Estimated by a model fitted to DFT

Within surrogate HSE06, interstitial C next to interstitial O in bixbyite Y2O3 is found to have a fixed-charge binding energy (q = -3) of -0.36 eV.
The first-neighbour pair formed by Si substituting for O and a single Na interstitial in α-quartz SiO2 (space group P3221) was studied in ML-estimated HSE06, where its neutral binding energy equals 3.91 eV.
Sc occupying one In site immediately neighbouring a single La atom replacing Ga in In0.5Ga0.5As, with In and Ga in alternate (001) planes (the real alloy is mostly random) was studied in ML-HSE06, where its complex binding energy with E_F at the valence band's top equals 0.04 eV.
Within estimated r2SCAN, Hf atom at an interstitial site, q = +2 in TiO2 (space group I41/amd) (anatase) is found to have an energy barrier for diffusion (excluding formation) of 1.66 eV.
Within estimated HSE06, the nearest-neighbour pair of substitutional B on the Ga site and one As atom in place of a host Ga atom in β-Ga2O3 (space group C2/m) (remark: shallow levels aren't counted) is found to have an energy of the +2/0 transition above the valence band top of 2.88 eV.
Within ML-estimated HSE06, a complex of Sc in place of one Zr atom and a Co_i interstitial in monoclinic ZrO2 (space group P21/c) is found to have a binding energy of the pair in charge state +2 of 1.08 eV.
Within ML-estimated HSE06, the S_O-Si_In pair in bixbyite In2O3 (space group Ia-3) is found to have a binding energy (positive if they attract) (between neutral defects) of 0.58 eV.
Within ML-HSE06, the 1NN complex of Nb occupying one La site with Y substituting for La in hexagonal La2O3 (space group P-3m1) (remark: shallow levels aren't counted) is found to have a transition level above valence band (+2/+1) of 3.71 eV.
The nearest-neighbour pair of the W-on-Hf substitution and the C-on-O substitution in baddeleyite-type HfO2 was studied in estimated HSE06, where its binding energy of the pair in charge state +6 equals -0.85 eV.
Within surrogate HSE06, the Cd_B-F_N pair in bulk hexagonal BN (remark: shallow levels aren't counted) is found to have a position of the 0/-1 level above the VBM of 4.01 eV.
Within estimated HSE06, Mg on the Mo sublattice next to a vacancy on the Mo sublattice in bulk 2H-MoS2 is found to have a charge-conserving binding energy for Mg_Mo(-2) + v_Mo(-1) → Mg_Mo–v_Mo(-3) of 0.74 eV.
Within estimated DFT-r2SCAN, diffusion of interstitial vanadium in zinc-blende BAs (q = +1) is found to have a migration barrier of 2.38 eV.
Within ML-HSE06, a nearest-neighbor pair of a Ni atom at an interstitial site and Ta at a La site in rhombohedral LaAlO3 is found to have a E_B (neutral) of 1.03 eV.
Within ML-estimated HSE06, the V_N defect and a single Ga atom replacing Si on neighbouring sites in sinoite (Si2N2O) (remark: shallow levels aren't counted) is found to have a transition level for 0/-1 relative to the VBM of 4.16 eV.
Within ML-estimated HSE06, a complex of a single C atom replacing Si and Zr occupying one Si site at nearest-neighbour separation in β-Si3N4 is found to have a binding energy (positive if they attract) (C_Si(-2) + Zr_Si(-2) → C_Si–Zr_Si(-4)) of 1.23 eV.
Within ML-estimated HSE06, In at a Ga site paired with a N vacancy in hexagonal GaN (remark: shallow levels aren't counted) is found to have a (+1/0) level measured from the valence band maximum of 2.9 eV.